MoSi2 on CdSe(10-10)
functional: ML-DFT-r2SCAN
interface energy: 1.89 J/m²

Pd5B2/β-Ga2O3(100) Schottky junction
functional: ML-DFT-r2SCAN
interface energy: 1.59 J/m²

TaCr2/Ga2AsP(001) Schottky junction
functional: ML-DFT-r2SCAN
interface energy: 0.92 J/m²

YIr on AlSb(001)
functional: ML-DFT-r2SCAN
interface energy: -0.05 J/m²